Rough figures, taken from calculations and perturbed at random.

The lowest energy found at a separation of 3.61 Å relative to the nearest-neighbor pair (charge state 0) that approximate r²SCAN assigns to a P–Sc defect pair (PC–ScSi) in 4H-CSi (P6_3mc, no. 186) is 0.33 eV.
Property: metastable (+1/0) level relative to the valence band maximum; system: Al on Mg's site next to F on O's site in MgO (Fm-3m); approximate HSE value: about 6.13 eV.
In the case of vacancy-assisted diffusion of substitutional Pd on Mo sites in Mo (Im-3m, no. 229, bcc), the vacancy formation energy from approximate r²SCAN is 3.51 eV.
The table lists the approximate r²SCAN energy relative to the main interface site (In site, third atomic layer of InP) for Fe substituting for Ga or In at the In0.5Ga0.5As/InP(001) interface (1.43×10¹⁴ per cm²) as about 0.0 eV.
The approximate HSE06 + SOC number for the n-SBH change of Sb substituting for Si in plane 2 (site 1, 4 Si neighbors) at the a-Pt0.50Si0.50/Si interface, sample 1 is about -0.53 eV.
Using approximate r²SCAN+rVV10 with HSE06 band edges, we find that the n-SBH for TiN(001) on Li2SiO3(100) (lithium metasilicate structure) is about 2.32 eV.
In the case of an Al–Sn defect pair (AlHf–SnHf) in monoclinic HfO2, the binding energy of the complex ((Al_Hf-Sn_Hf)^{×} formed from Al_Hf^{×} + Sn_Hf^{×}, energy cost of separating the pair) from approximate PBE0 is 0.11 eV.
The approximate dielectric-dependent hybrid + SOC value of the VBO (YAlO3 relative to LaAlO3) for the junction between YAlO3 and LaAlO3, (001) orientation, at the in-plane lattice constant of LaAlO3 is -0.21 eV.
Question: For a Ga–Si defect pair (GaHf–SiHf) in ordered Hf0.5Zr0.5O2 (Pc, no. 7, an ordered alloy) (remark: some electrons of Ga_Hf–Si_Hf(-3) may be the host's own), what is the metastable (-2/-3) level relative to the valence band maximum in approximate HSE? Answer: about 4.70 eV.
Turning to Sb substituting for Si in atomic plane 4 of the interface between amorphous Ti0.33(Si,Ge)0.67 and Si0.5Ge0.5 (site 1, coordinated by 1 Ge and 3 Si, sample 4), the approximate r²SCAN (VASP, unrelaxed) n-SBH change amounts to about -0.56 eV.
Here the migration energy barrier E_mig (for transport at least along [2 1 0]) for vacancy-assisted diffusion of substitutional Ge on Si sites in CSi (P6_3mc, no. 186, 4H, net charge 0, unpaired electrons: 2) is given by approximate HSE as 4.8 eV.
With approximate HSE, the binding energy of the complex (E_F = E_v + E_g/2, energy cost of separating the pair) for Sc on Hf's site next to Sr on Hf's site in HfZrO4 (Pc, an ordered alloy) is -0.37 eV.
Note that the approximate r²SCAN binding energy of the complex ((W_Hf-Va_O)^{••} formed from W_Hf^{×} + Va_O^{••}, energy cost of separating the pair) for a W–vacancy defect pair (WHf–VO) in ordered Hf0.5Zr0.5O2 (Pc, no. 7, an ordered alloy) is about 0.60 eV.
